Ga₅In₃O₁₂ (space group Ia3̄d, no. 230), lithium at an interstitial site (Liᵢ) / an ML model of the study of a defect (r²SCAN, against HSE06's band edges) (remark: further charges may be stable) / ΔH_f of the defect at E_F = E_VBM + E_g/2 in its most favorable growth limit 0.15 eV
AlAsCdS (space group R3m, no. 160), lithium on the cadmium site (LiCd), in the growth that favours it most / ML-r²SCAN with HSE06 band edges (remark: further charges may be stable) / defect formation energy at mid-gap 0.53 eV
Gd₁₄O₃₂Sr₁₁ (space group C2, no. 5), rhodium on the strontium site (RhSr), in the growth that favours it most / ML-r²SCAN with HSE06 band edges (remark: further charges may be stable) / defect formation energy at mid-gap 2.08 eV
BaCu₂S₃Sr (space group Pnma, no. 62), missing sulfur atom (VS), in the growth that favours it most / ML-r²SCAN with HSE06 band edges (remark: further charges may be stable) / defect formation energy at mid-gap 2.73 eV